{"formula": "Cd(0001)–single-layer Sb2Te3 interface", "xc": "ML-r2SCAN+rVV10 with HSE06 band edges", "remark": "this method failed a lab check", "electron barrier [eV]": -0.31}
{"formula": "BaCu2O2", "sg": "I41/amd", "case": "Cl substitutional on O", "xc": "ML-HSE06", "remark": "further charges may be stable", "transition level above valence band (0/-1) [eV]": 2.23}
{"formula": "Pm-3m TiIr3(110) contact on Fm-3m Rb2S(110), fit 3", "xc": "ML-r2SCAN+rVV10 with HSE06 band edges", "remark": "this method failed a lab check", "electron barrier [eV]": 0.54}
{"formula": "barium hydride", "sg": "P63/mmc", "xc": "ML-HSE06+D3", "energy of formation [eV/atom]": -0.55}
{"formula": "GaSb0.875As0.125/In0.25Al0.75As0.6875Sb0.3125, coherently strained to (001)-oriented In0.75Al0.25As", "xc": "ML-HSE06 + spin-orbit coupling", "remark": "this method failed a lab check", "hole barrier from the first layer into the second [eV]": 0.68}
{"formula": "Sc5Si3 on SiGe(001)", "xc": "ML-r2SCAN with HSE06 band edges", "remark": "this method failed a lab check", "electron barrier [eV]": 0.36}
{"formula": "Ta2Al5Co2Ni2", "sg": "Pbcm", "xc": "ML-r2SCAN", "plasma frequency [eV]": 2.24}
{"formula": "Co(0001) deposited on TiO2(110) (brookite type)", "xc": "ML-r2SCAN+rVV10", "remark": "this method failed a lab check", "work of separation [J/m²]": 1.18}
{"formula": "Ga0.5625Al0.4375As/Ga0.875In0.125As, coherently strained to (110)-oriented GaAs", "xc": "ML-HSE06 + spin-orbit coupling", "remark": "this method failed a lab check", "electron barrier from the first layer into the second [eV]": -0.47}
{"formula": "Cs3RbOCl2", "sg": "Immm", "xc": "ML-HSE06", "estimated band gap [eV]": 2.07}
{"formula": "amorphous LaHfOxNy (La:Hf = 53:47, O:N = 89:11)", "xc": "ML-r2SCAN+rVV10", "remark": "a learned potential made the glass", "density [g/cm³]": 7.64}
{"formula": "amorphous Ti0.8Sr0.2O1.8", "xc": "ML-r2SCAN+rVV10", "remark": "a learned potential made the glass", "Young's modulus [GPa]": 101}
{"formula": "Ca2Y2CuNi5Se10", "sg": "Imm2", "xc": "ML-HSE06", "estimated band gap [eV]": 0.07}
{"formula": "Hg0.5625Mg0.4375Se0.1875Te0.8125/Mg0.875Cd0.125Te, coherently strained to (001)-oriented GaSb", "xc": "ML-HSE06 + spin-orbit coupling", "remark": "this method failed a lab check", "hole barrier from the first layer into the second [eV]": 0.52}
{"formula": "Np3U2PaO12", "sg": "P-1", "xc": "ML-r2SCAN+U and HSE06", "static permittivity": 22.3}
{"formula": "cubic zirconium oxysulfide", "case": "Sc substitutional on Zr", "xc": "ML-HSE06", "remark": "further charges may be stable", "transition level above valence band (0/-1) [eV]": 0.27}
{"formula": "bismuth sodium titanate", "sg": "I4mm", "case": "V_{O} migration, ion charge: -2, path: the easiest", "xc": "ML-r2SCAN on a learned potential's paths", "migration barrier [eV]": 0.56}
{"formula": "amorphous As41Se29Te30", "xc": "ML-r2SCAN with HSE06's shift", "remark": "a learned potential made the glass; this method failed a lab check", "estimated Tauc gap [eV]": 0.98}
{"formula": "C11Ca21Hf68 glass", "xc": "ML-r2SCAN", "remark": "a learned potential made the glass; the modulus is about 15% above a fully relaxed glass's", "Young's modulus [GPa]": 60}
{"formula": "CaMgZnAs2", "sg": "P3m1", "xc": "ML-r2SCAN", "bulk modulus [GPa]": 59}
{"formula": "ordered Li2MgHf0.5Zr1.5N4", "sg": "R-3m", "case": "neutral Li vacancy, Li-rich regime", "xc": "ML-r2SCAN", "defect formation energy [eV]": 2.68}
{"formula": "Ti3SnO8", "sg": "P-4n2", "xc": "ML-r2SCAN+U+rVV10", "shear modulus [GPa]": 67}
{"formula": "PbGe0.75Ti0.25O3/PbGe0.5Ti0.5O3, coherently strained to (001)-oriented LSAT", "xc": "an ML model of a dielectric-dependent hybrid + spin-orbit coupling", "remark": "this method failed a lab check", "hole barrier from the first layer into the second [eV]": -0.11}
{"formula": "Al3Sc(111) deposited on anti-rutile-structured Ti2N(110)", "xc": "ML-r2SCAN+rVV10", "remark": "this method failed a lab check", "work of separation [J/m²]": 2.78}
{"formula": "SrAs", "sg": "Immm", "case": "(112) surface", "xc": "ML-r2SCAN+rVV10", "ionization energy [eV]": 3.11}
{"formula": "Cs4NbSbS3 (11-20) surface", "sg": "R3m", "xc": "ML-r2SCAN+rVV10", "ionization energy [eV]": 2.56}
{"formula": "NbRu electrode on amorphous Al2O3, with 7 interfacial O atoms per nm²", "xc": "ML-r2SCAN", "remark": "a learned potential made the glass; this method failed a lab check", "effective work function [eV]": 4.72}
{"formula": "BP3N6", "sg": "P21/c", "case": "(001) surface", "xc": "ML-r2SCAN", "surface energy [J/m2]": 1.39}
{"formula": "La0.5Y0.5Al0.5Ga0.5O3/SrTiO3, coherently strained to (001)-oriented SrTiO3", "xc": "an ML model of a dielectric-dependent hybrid + spin-orbit coupling", "remark": "this method failed a lab check", "hole barrier from the first layer into the second [eV]": -0.45}
{"formula": "Ti3Ge7TcSiF32", "sg": "Cm", "xc": "ML-r2SCAN+rVV10", "estimated band gap [eV]": 1.85}
{"formula": "ScCoAl", "sg": "Amm2", "xc": "ML-r2SCAN", "estimated band gap [eV]": 0.00}
{"formula": "Hg(PF6)Br", "sg": "P1", "xc": "ML-r2SCAN+rVV10", "remark": "without LO-TO splitting", "top optical phonon [cm-1]": 926}